Estimated by a model fitted to DFT

Formula, Theory, Remark, Work of separation W_sep [J/m²]
orthorhombic PtGe₂(110) with a tetragonal Ta₂Ni(110) overlayer, ML-estimated r2SCAN+rVV10, -, 4.1
rhombohedral NaHF₂(112̄0) with a L12 NbRh₃(110) overlayer, ML-estimated r2SCAN+rVV10, this method failed a lab check: work of separation, 0.9
P42/mnm RuO2(100) on Fm-3m BaSe(100), ML-estimated r2SCAN+rVV10, this method failed a lab check: work of separation, 0.9
α-ThSiO₄(100) with an orthorhombic Mo₂C(101) overlayer, ML-estimated r2SCAN+rVV10, this method failed a lab check: work of separation, 1.7
tetragonal ZrO₂(100) with a cubic Cs₂SnCl₆(110) overlayer, ML-estimated r2SCAN+rVV10, -, 0.4
trigonal CaCd₂Sb₂(0001) with a cubic TiW(111) [bcc (111)] overlayer, ML-estimated r2SCAN+rVV10, this method failed a lab check: work of separation, 2.6
tetragonal TiH₂(101) with a hexagonal Dy(101̄1) overlayer, ML-estimated r2SCAN+rVV10, -, 2.2
Pm-3m YB6(111) on R-3 CaPdF6(01-12), ML-estimated r2SCAN+rVV10, this method failed a lab check: work of separation, 3.1
hexagonal VP(101̄0) with a pyrite-type PdAs₂(100) overlayer, ML-estimated r2SCAN+rVV10, -, 1.5
trigonal Ag₂F(011̄1) with a trigonal Zr₅Te₆(101̄1) overlayer, ML-estimated r2SCAN+rVV10, -, 1.3
trigonal SrMg₂As₂(101̄1) with a trigonal Ag₂F(011̄1) overlayer, ML-estimated r2SCAN+rVV10, this method failed a lab check: work of separation, 1.3
cubic CoSi(100) with a TaN(112̄0) (P6̄2m) overlayer, ML-estimated r2SCAN+rVV10, -, 2.1
cubic ScAl₃(111) with a hexagonal MnSb(101̄0) overlayer, ML-estimated r2SCAN+rVV10, -, 1.6
rhombohedral HgIn(011̄2) with a hexagonal YGa₂(0001) overlayer, ML-estimated r2SCAN+rVV10, -, 2.3
thortveitite-type In₂Si₂O₇(110) with a bcc Nb(110) overlayer, ML-estimated r2SCAN+rVV10, this method failed a lab check: work of separation, 2.8
Sr(001) on IrO2(110) (rutile structure), ML-estimated r2SCAN+rVV10, "this method has passed no lab check, and failed one on pairs that react", 3.3